Q: What does ML-r2SCAN with HSE06 band edges give for the Ag3Sb/aluminum nitride (0001) metal-semiconductor junction (remark: this method failed a lab check)?
A: The n-type Schottky barrier height is 2.03 eV.

Task: estimate the ML model of the study of a defect (r2SCAN, against HSE06's band edges) result for the F interstitial in tetragonal AlGeTaO6 (space group P42nm) (remark: further charges may be stable).
Answer: defect formation energy for a midgap Fermi level, minimized over the allowed atomic chemical potentials 4.29 eV

Task: estimate the ML-r2SCAN+rVV10 result for the (10-1) surface of AlCuSnI8 (space group P21) (from the bulk band edges).
Answer: VBM depth below vacuum 6.04 eV

Task: estimate the ML-r2SCAN result for tetragonal MgCdS2 (space group I-42d) (remark: without LO-TO splitting).
Answer: top zone-centre optical mode 344 cm-1

Q: What does ML-r2SCAN+D3 give for a-As–Se (33 at.% As and 67 at.% Se) (remark: a learned potential made the glass)?
A: The formation energy per atom (ΔEf) is 0.00 eV per atom.

Task: estimate the ML-RPBE result for the (110) cubic Bi2Pd2O7 surface (space group Fd-3m).
Answer: RPBE adsorption energy of CH3 -0.22 eV

Q: What does an ML model of a dielectric-dependent hybrid + spin-orbit coupling give for the interface of BaZr0.75Ti0.25O3 with Ba0.5Sr0.5Hf0.25Sn0.75O3, (001) orientation, at the in-plane lattice constant of Ba0.5Pb0.5Hf0.5Ti0.5O3 (remark: this method failed a lab check)?
A: The ΔEc (Ba0.5Sr0.5Hf0.25Sn0.75O3 relative to BaZr0.75Ti0.25O3) is 0.32 eV.

Q: What does ML-r2SCAN give for orthorhombic SnGe2S3 (space group Pnma)?
A: The modulus of rigidity (G) is 18.2 GPa.